Ba₂CdPd₃O₆ (space group Fmmm) by ML-r2SCAN+rVV10 → estimated band gap 1.46 eV
BaLa₂ZnSe₅ (space group I4/mcm) by ML-HSE06 with spin-orbit coupling → estimated band gap 1.56 eV
TaAg₄Zn₅ (space group P4/mmm) by ML-r²SCAN → ΔEf -0.02 eV per atom
Pb(111) on KCl(110) (rock salt structure) by ML-r2SCAN+rVV10 with HSE06 band edges → ΦBn 2.77 eV
TeO₂ (101)/Ir (001) interface by ML-r2SCAN+rVV10 (remark: this method failed a lab check) → work of interfacial separation per unit area 1.44 J/m^2
PbTiO₃/LaScO₃ interface, strained to Sr₀.₅Ca₀.₅HfO₃ (001) by an ML model of a dielectric-dependent hybrid + SOC (remark: this method failed a lab check) → conduction band step from the first layer to the second layer 2.82 eV
monolayer WSSe (Se side down) on AuIn2(111) by ML-r2SCAN+rVV10 with HSE06 band edges (remark: this method failed a lab check) → ΦBn 0.87 eV
Nb₂TeSe₃I₄ (space group Cm) by ML-r2SCAN+rVV10 → shear modulus of elasticity 12.4 GPa
YB2C16 (space group C2/m) by ML-r²SCAN → shear modulus of elasticity 93 GPa
amorphous Sb55Al35V10 oxynitride with 35% N by an ML model of a learned potential → ρ 4.64 g/cc
amorphous Fe63Bi19Lu18 oxide by ML-r2SCAN+rVV10 (remark: a learned potential made the glass) → E-modulus 82 GPa
Mn5Ga2In (space group I4/mmm) by ML-r²SCAN → estimated band gap 0.00 eV
LuSBr homobilayer by ML-r2SCAN+rVV10 (remark: this method failed a lab check) → separation work 0.220 J/m^2
Y₂SnSiP₄ (space group Fmm2) by ML-r²SCAN → B0 73 GPa
K0.5Na0.5NbO3/SrHf0.5Ge0.5O3 on BaSnO3(001) by an ML model of a dielectric-dependent hybrid + SOC (remark: this method failed a lab check) → conduction band step from the first layer to the second layer 3.19 eV
a-Al₂O₃ with a NbSc metal gate by ML-r²SCAN (remark: a learned potential made the glass) → unrelaxed W_sep 4.12 J/m^2
NH₄Zn₄(NH₃)(VO₄)₃ (space group P-1) by ML-r²SCAN → B0 47.4 GPa
monolayer GaS contacted by Cu (111) by ML-r2SCAN+rVV10 → unrelaxed work of adhesion 0.61 J/m^2
GaAl₂P₃ (space group Cc) by ML-HSE06 → clamped-ion dielectric permittivity ε(∞) 7.81
cubic LaP (100) contacted by cubic CoSi (110) by ML-r2SCAN+rVV10 with HSE06 band edges (remark: this method failed a lab check) → ΦBn -0.39 eV
BaIn2BiSb (space group P2/m) by ML-r²SCAN → clamped-ion dielectric permittivity ε(∞) 16.8
YSiMnO6 (space group P-31c) by ML-r²SCAN → shear modulus of elasticity 71 GPa
Sr₃Al₂Sn₃ (space group Cmcm) by ML-r²SCAN → intraband plasma frequency 1.55 eV
amorphous B47Si43Ni10 oxide by ML-r2SCAN+rVV10 (remark: a learned potential made the glass) → ρ 2.18 g/cc